CeKLiSe3 [Cmcm], 300 K by ML-r²SCAN+rVV10 -> median mean free path Λ of thermal energy carriers 14.1 nm